Machine-learning estimates, not calculations

compound, space group, system, method, rate-limiting migration barrier [eV]
SiC, P63mc, "Co interstitial in the +1 charge state, 4H", estimated r2SCAN, 2.21